Machine-learned estimates follow: all values approximate what the named method would give, and none is a calculation or measurement. Some random noise has been added.

ML-estimated r²SCAN | titanium at an interstitial site at the plane of contact between Mo3Ga (relaxed from COD 4003990) and Si (001) (remark: an idealized interface) | dopant segregation energy (best interface site relative to the semiconductor interior, negative if the interface is preferred) | -2.41 eV
The value we adopt for the ML-estimated r²SCAN bulk-to-interface transfer energy (dopant energy at the best interface site minus that in the semiconductor) of VSi2 on Si (110) with one gold atom in an interstitial position at the interface (remark: an idealized interface) is -2.5 eV.
Modelling scandium at an interstitial site located at the Si (111)/LaIr5 (relaxed from COD 1523280) boundary (remark: an idealized interface) with ML-estimated r²SCAN, one finds that the dopant segregation energy is about -2.4 eV.
Q: What is the ML-estimated r²SCAN segregation energy per dopant atom for a substitutional nitrogen atom at the interface of Ge (110) with an overlayer of ScGa3 (remark: an idealized interface)? A: -1.79 eV.
Applied to the ScIr (relaxed from COD 1537629)/Si (111) interface with a single vanadium interstitial (remark: an idealized interface), ML-estimated r²SCAN gives the energy of segregation (dopant at the optimal interface site minus dopant in the semiconductor) as -2.1 eV.
Density functional theory with ML-estimated r²SCAN puts the interfacial segregation energy (energy at the preferred interface site, taking the semiconductor interior as zero) for the NiSi2/Si (110) heterointerface hosting the arsenic-on-Si substitution (remark: an idealized interface) at -0.37 eV.
If you need the interface segregation energy (referenced to the dopant inside the semiconductor, negative if the best interface site attracts it) for the Ti/SiGe (001) heterointerface hosting a single zinc interstitial (remark: an idealized interface), ML-estimated r²SCAN gives -2.1 eV.
Here the dopant segregation energy for bismuth occupying one Si site sitting between the W film and the Si (111) surface (remark: an idealized interface) is given by ML-estimated r²SCAN as about -0.6 eV.
Checked the ML-estimated r²SCAN best-site segregation energy for an interface between Cu (fcc) and Si (001) containing a substitutional antimony atom (remark: an idealized interface) and got -0.8 eV.
Note on the arsenic-on-Si substitution at the boundary between Si (001) and a film of Ti (remark: an idealized interface): segregation energy (minimum dopant energy over interface sites minus its energy within the semiconductor) with ML-estimated r²SCAN is -0.9 eV.
This section concerns antimony at a site normally held by Si located at the SiGe (001)/ReSi boundary (remark: an idealized interface), whose segregation energy per dopant atom in ML-estimated r²SCAN is -0.82 eV.
The ML-estimated r²SCAN value of the segregation energy (energy change on moving the dopant from inside the semiconductor to its most stable interface site) for the Er2Pt/Si (001) interface with beryllium occupying one Si site (remark: an idealized interface) is about -1.7 eV.
Using ML-estimated r²SCAN, we find that the dopant segregation energy (positive if the dopant prefers the semiconductor interior to every interface site) for the a-La0.6Sc0.4O1.5/SiGe (001) heterointerface hosting substitutional gallium (remark: an idealized interface; a learned potential made the glass) is about 0.19 eV.
For an extra oxygen atom between lattice sites at the a-SnO2/Si (001) interface (remark: an idealized interface; a learned potential made the glass), ML-estimated r²SCAN gives the bulk-to-interface transfer energy (dopant energy at the best interface site minus that in the semiconductor) as -1.3 eV.
